Predictions of a model fitted to DFT:

ML-r2SCAN+rVV10 run on amorphous Y56Te44 oxide (remark: a learned potential made the glass) finished: material density = 5.3 g/cm³
ML-r2SCAN run on Co0.84Y0.08Fe0.08 glass (remark: a learned potential made the glass) finished: material density = 8.2 g/cm³
ML-r2SCAN+rVV10 run on Zn0.68W0.26Ga0.06O1.55 glass (remark: a learned potential made the glass) finished: material density = 6.0 g/cm³
ML-r2SCAN+rVV10 run on In0.7Ge0.09As0.21 glass (remark: a learned potential made the glass) finished: material density = 6.6 g/cm³
ML-r2SCAN run on W0.66Ta0.34 glass (remark: a learned potential made the glass) finished: material density = 16.6 g/cm³
ML-r2SCAN+rVV10 run on amorphous Pb47Ba34S14Bi5 oxide (remark: a learned potential made the glass) finished: material density = 6.6 g/cm³
ML-r2SCAN+rVV10 run on WHfOxNy glass (W:Hf = 74:26, O:N = 40:60) (remark: a learned potential made the glass) finished: material density = 8.9 g/cm³
ML-r2SCAN+rVV10 run on Ga0.95Sn0.05 glass (remark: a learned potential made the glass) finished: material density = 5.9 g/cm³
ML-r2SCAN+rVV10 run on amorphous In54Sn35Ga11 oxide (remark: a learned potential made the glass) finished: material density = 6.6 g/cm³
ML-r2SCAN+rVV10 run on Sc0.71Hf0.14Zn0.15O1.495 glass (remark: a learned potential made the glass) finished: material density = 5.1 g/cm³
ML-r2SCAN run on Co0.56Hf0.1B0.09N0.25 glass (remark: a learned potential made the glass) finished: material density = 8.8 g/cm³
ML-r2SCAN+rVV10 run on AlHfOxNy glass (Al:Hf = 54:46, O:N = 50:50) (remark: a learned potential made the glass) finished: material density = 6.8 g/cm³
ML-r2SCAN+rVV10 run on Sn0.41Zn0.28In0.18Hf0.13O1.63 glass (remark: a learned potential made the glass) finished: material density = 6.9 g/cm³
ML-r2SCAN run on Co0.63Fe0.24Nb0.09Ta0.04 glass (remark: a learned potential made the glass) finished: material density = 9.1 g/cm³
ML-r2SCAN+rVV10 run on Ge0.07As0.24Te0.18Se0.51 glass (remark: a learned potential made the glass) finished: material density = 4.6 g/cm³
ML-r2SCAN+rVV10 run on amorphous In68As20Y12 oxide (remark: a learned potential made the glass) finished: material density = 6.2 g/cm³